The room-temperature ML-estimated room-temperature thermal conductivity of Zr₃Sr₄Te₁₀ is 1.05 W m⁻¹ K⁻¹.
Parameter used for Cd₄CuP₃ (R3̄m, #166) — ML-estimated a lattice parameter: 4.21 Å